Surrogate-model predictions.

MgAu/β-Ga2O3(100) interface; ML-r²SCAN with HSE06 band edges (remark: this method failed a lab check); n-type Schottky barrier height 0.14 eV